Estimates from a network trained on simulations for materials that may not exist (not simulated directly):

We ran ML-r2SCAN meta-GGA on Zr3Zn4P6Pd10Pt2 (space group P4/mmm) and found that its bare conduction-electron plasma energy Ep is 3.08 eV. We ran ML-r2SCAN meta-GGA on Ni4PdAl (space group P6/mmm) and found that its bare conduction-electron plasma energy Ep is 4.88 eV. When Ca4ZnTi3O12 (space group Im-3m) is calculated with ML-r2SCAN meta-GGA, the bare conduction-electron plasma energy Ep is 2.21 eV. We ran ML-r2SCAN meta-GGA on TbPdGe2 (space group Cmcm, no. 63) and found that its bare conduction-electron plasma energy Ep is 4.66 eV. We ran ML-r2SCAN meta-GGA on Na3Au9B5 (space group Cm, no. 8) and found that its bare conduction-electron plasma energy Ep is 3.29 eV. When AlAuFe (space group Cm) is calculated with ML-r2SCAN meta-GGA, the bare conduction-electron plasma energy Ep is 5.07 eV. When Ra2ScO4 (space group I4/mmm, no. 139) is calculated with ML-r2SCAN meta-GGA, the bare conduction-electron plasma energy Ep is 1.53 eV. We ran ML-r2SCAN meta-GGA on VFeNi3Ir3 (space group P4/mmm, no. 123) and found that its bare conduction-electron plasma energy Ep is 4.25 eV.